A fitted model's guesses for known or invented materials.

With ML-r²SCAN+rVV10, we obtain for Sn2BaTe3 in Pmna, no. 53 a hole effective mass mh* of 0.48 m0.
Calculations on ScB7N8 in Cm, no. 8 with ML-HSE06 with spin-orbit coupling where it matters, averaged at 300 K, over all directions yield a direction-averaged hole mass from HSE06 of 1.53 m0.
Calculations on Ti4SrO8 in C2/m, no. 12 with ML-r²SCAN+U yield a hole effective mass mh* of 2.95 m0.
Calculations on NbAg3O4 in I-43m, no. 217 with ML-r²SCAN+rVV10 yield a hole effective mass mh* of 1.88 m0.
Calculations on LiNaGe2N2 in P6_3/mmc, no. 194 with ML-r²SCAN+rVV10 yield a hole effective mass mh* of 0.92 m0.
Calculations on RhBiI6 in C2, no. 5 with ML-r²SCAN+rVV10 yield a hole effective mass mh* of 1.62 m0.
Calculations on Rb2SnS3 in C2/m with ML-r²SCAN, averaged at 300 K, over all directions yield an average effective mass of holes of 3.08 m0.
Calculations on BiRb3KCs5As2 in P-1, no. 2 with ML-r²SCAN+rVV10 yield a hole effective mass mh* of 2.62 m0.
With ML-r²SCAN, we obtain for NpLi5S5 in C2/m, no. 12 a hole effective mass mh* of 3.10 m0.
With ML-r²SCAN, we obtain for MoScYO6 in P-31c, no. 163 a hole effective mass mh* of 3.21 m0.
Calculations on LiSbSiO5 in C2/c, no. 15 with ML-r²SCAN yield a hole effective mass mh* of 3.07 m0.
With ML-r²SCAN, we obtain for WPaKO6 in Imma, no. 74 a hole effective mass mh* of 2.25 m0.